Yes — the room-temperature ML-estimated phonon thermal conductivity of BCdSbSe is 13 W/(m K).